Output of a DFT surrogate (not first-principles results)

TaB(001)/CuAu(101) junction by ML-r2SCAN+rVV10 (remark: this method failed a lab check) -> work of separation W$_{sep}$ 3.25 J/m2
Be(0001)/PbS(100) junction by ML-r2SCAN+rVV10 (remark: this method failed a lab check) -> work of separation W$_{sep}$ 0.72 J/m2
TbZn(111)/orthorhombic In(100) junction by ML-r2SCAN+rVV10 (remark: this method failed a lab check) -> work of separation W$_{sep}$ 2.26 J/m2
Ga$_2$Te$_5$(100)/Si(111) junction, fit 2 by ML-r2SCAN+rVV10 (remark: this method failed a lab check) -> work of separation W$_{sep}$ 1.46 J/m2
Ir(111)/Bi$_2$Al$_4$O$_9$(100) junction by ML-r2SCAN+rVV10 (remark: this method failed a lab check) -> work of separation W$_{sep}$ 0.55 J/m2
ZnSnF$_6$(01$\bar{1}$2)/cubic C(110) junction by ML-r2SCAN+rVV10 (remark: this method failed a lab check) -> work of separation W$_{sep}$ 0.50 J/m2
CoSi(100)/TaRuSb(110) junction by ML-r2SCAN+rVV10 (remark: this method failed a lab check) -> work of separation W$_{sep}$ 3.27 J/m2
P4/nmm LaCuOSe(101) on Fm-3m Cu(100), fit 2 by ML-r2SCAN+rVV10 (remark: this method failed a lab check) -> work of separation W$_{sep}$ 1.45 J/m2